Properties predicted by machine learning for possibly hypothetical materials (not calculations).

- AgGaZn2Na4 (Fm-3m): ML-r2SCAN+rVV10 plasma frequency 4.79 eV
- Co3CaP2 (C2/m): ML-r2SCAN meta-GGA plasma frequency 2.07 eV
- Au8Pt4Pd3Sn9La6 (P2/m): ML-r2SCAN meta-GGA plasma frequency 3.55 eV
- CuPt9Zr2 (P4/mmm): ML-r2SCAN meta-GGA plasma frequency 3.98 eV
- Sn3NiCo5Se19 (Pm): ML-r2SCAN+rVV10 plasma frequency 1.34 eV
- Ir3NbY2 (P63/mmc): ML-r2SCAN meta-GGA plasma frequency 3.58 eV
- Hf5Fe4NiSnMo (P4/mmm): ML-r2SCAN meta-GGA plasma frequency 3.01 eV
- Ni2SbP3 (Pm): ML-r2SCAN meta-GGA plasma frequency 4.02 eV
- Fe3AsF6 (I4mm): ML-r2SCAN+rVV10, from the Fermi surface mean plasma frequency 1.55 eV
- SnNbTi2 (Cmcm): ML-r2SCAN meta-GGA plasma frequency 2.76 eV
- Pt2VIn (P4/mmm): ML-r2SCAN meta-GGA plasma frequency 3.49 eV
- Au2Sr8As (Cm): ML-r2SCAN meta-GGA plasma frequency 1.55 eV